Output of a DFT surrogate for known or invented materials (not simulated directly)

* ZrSiTe/ML WSe2: ML-r2SCAN+rVV10 rigid work of separation 0.3 J m-2